Formula; Space group; System; Method; Remark; net magnetic moment of the vacancy supercell relative to the pristine supercell [μB]
Sr3Au4Ti4; Immm, #71; neutral Ti monovacancy (V(Ti)); ML-r²SCAN; -; 1.567
Ti7ZnFe8N9; Fm-3m, #225; neutral N monovacancy (V(N)); ML-r²SCAN; -; 0.246
Ta3NbC4; R-3m, #166; neutral C monovacancy (V(C)); ML-r²SCAN; -; 0.001
Sm7Mn9O28; Pm, #6; neutral O monovacancy (V(O)); ML-r²SCAN+U; 4f moments left out; 1.965
Gd2TaO5; P42/m, #84; neutral O monovacancy (V(O)); ML-HSE; -; 0.004
VCu2Rh; Cmcm, #63; neutral vanadium monovacancy (v(V)); ML-r²SCAN; -; 1.292
TlNd4Te3; I4/mmm; neutral Nd vacancy; ML-r²SCAN+rVV10; 4f moments left out; -0.001
Hf15SbO7N17; P1; neutral N vacancy; ML-r²SCAN; -; 0.978
ZrGeO4; I-42m, #121; neutral O monovacancy (V(O)); ML-HSE; -; 0.005
Y2IrLa8; P4/mmm, #123; neutral Y monovacancy (V(Y)); ML-r²SCAN; -; 0.007
K2GeO3; Pnma, #62; neutral O monovacancy (V(O)); ML-r²SCAN+rVV10; -; 0.003
Mo6GaGe; P-4m2, #115; neutral Mo monovacancy (V(Mo)); ML-r²SCAN; -; -0.001
Zr3BiC; Cmcm, #63; neutral C monovacancy (V(C)); ML-r²SCAN; -; -0.002
SrTaO3; Pm-3m, #221; neutral O monovacancy (V(O)); ML-r²SCAN; -; 0.003
AlAsO4; Pna21, #33; neutral O monovacancy (V(O)); ML-r²SCAN; -; -0.001
Y2AuGa3; Fmmm, #69; neutral Au monovacancy (V(Au)); ML-GGA-PBEsol; -; 0.001
YCuZnGa2; I-4m2, #119; neutral Y monovacancy (V(Y)); ML-r²SCAN; -; 0.000
Sr4Ti3VN8; P4mm; neutral N vacancy; ML-r²SCAN; -; 0.406
NiAsSe; P213, #198; neutral As monovacancy (V(As)); ML-r²SCAN; -; 0.001
GaRuO4; I41md, #109; neutral O monovacancy (V(O)); ML-r²SCAN; -; 0.128
Ru7Ga3; Amm2, #38; neutral Ga monovacancy (V(Ga)); ML-r²SCAN; -; 0.010
Nb3Ga2N; P4132; neutral N vacancy; ML-r²SCAN; -; -0.002
Pb4PtNp3O14; C2/m, #12; neutral O monovacancy (V(O)); ML-r²SCAN; -; 0.096
ZnCuAs2O7; P21/c, #14; neutral O monovacancy (V(O)); ML-r²SCAN+U; -; 0.003